Machine-learning estimates, not calculations

formula  functional  remark  work of separation [J m⁻²]
LaMg(110)/WC(10-10) junction  estimated r2SCAN+rVV10  -  3.58
MoP(10-10)/Y₃Ge₄(001) junction  estimated r2SCAN+rVV10  -  2.07
Ag₂GeO₃(011)/RbCaF₃(110) junction  estimated r2SCAN+rVV10  -  0.87
P213 PdGa(100) on I-4 Cu2ZnSnS4(001)  estimated r2SCAN+rVV10  this method failed a lab check: work of separation  1.15
CuAl₂(110)/ZrRh₃(111) junction  estimated r2SCAN+rVV10  -  4.48
Be(0001) on NiGe(011) (MnP structure)  estimated r2SCAN+rVV10  this method has passed no lab check, and failed one on pairs that react  2.03
Ti₃InN(100)/WSi₂(001) junction  estimated r2SCAN+rVV10  -  3.46
P6/mmm CoSn(10-10) on P63/mmc PtSn(10-10)  estimated r2SCAN+rVV10  -  2.83
I4/mmm BaO2(001) on Fm-3m Li2O(111)  estimated r2SCAN+rVV10  -  0.41
ZrS(001)/Ca₂Nb₂O₇(110) junction  estimated r2SCAN+rVV10  this method failed a lab check: work of separation  0.83
Sb(0001) on top of Nb₂C(01−12)  estimated r2SCAN+rVV10  this method has passed no lab check, and failed one on pairs that react  2.16
YCuS₂(100)/LaCuOSe(102) junction  estimated r2SCAN+rVV10  -  0.94
MgBe₂N₂(10-11)/ZnSe(100) junction  estimated r2SCAN+rVV10  -  0.62
CoSn₂(110)/In₂Si₂O₇(010) junction  estimated r2SCAN+rVV10  this method failed a lab check: work of separation  1.54
CaAg(001)/Pd₃Sn(110) junction  estimated r2SCAN+rVV10  -  2.85
β-Co(100)/Zr₂Ni(101) junction  estimated r2SCAN+rVV10  -  4.26
LiPb(01-12)/ZnO(11-20) junction  estimated r2SCAN+rVV10  this method failed a lab check: work of separation  1.02
TiSi(210)/LiCl(100) junction  estimated r2SCAN+rVV10  this method failed a lab check: work of separation  0.49
Hf₂Te(001)/MoC(11-20) junction  estimated r2SCAN+rVV10  -  2.27
BaGeF₆(10-10)/K₂SnCl₆(100) junction  estimated r2SCAN+rVV10  -  0.47
GdTaO₄(001)/NaNO₃(10-11) junction  estimated r2SCAN+rVV10  -  0.64
ZrS(001)/Na₃As(0001) junction  estimated r2SCAN+rVV10  this method failed a lab check: work of separation  0.31
CoSn(20-21)/ZrRu(100) junction  estimated r2SCAN+rVV10  -  3.39
Pb(110)/SrMg₂N₂(0001) junction  estimated r2SCAN+rVV10  this method failed a lab check: work of separation  0.7
PdSi(101)/CdO(100) junction  estimated r2SCAN+rVV10  this method failed a lab check: work of separation  1.44
TiB(210)/LaH₂(110) junction  estimated r2SCAN+rVV10  -  1.75
ZnAl₂O₄(110)/Cu₃VSe₄(110) junction  estimated r2SCAN+rVV10  -  1.02
P63/mmc Tl(10-11) on P6/mmm SrAg5(10-10)  estimated r2SCAN+rVV10  -  1.26
LaNi₂(100)/Ba₃TiS₅(001) junction  estimated r2SCAN+rVV10  this method failed a lab check: work of separation  1.03
Li(110)/PdGe(101) junction  estimated r2SCAN+rVV10  -  2.16
Ti₃AlC₂(0001)/AlGaN₂(110) [wurtzite (10-10)] junction  estimated r2SCAN+rVV10  this method failed a lab check: work of separation  3.85
Pnma CuSbS2(001) on Fm-3m NiO(100)  estimated r2SCAN+rVV10  -  0.77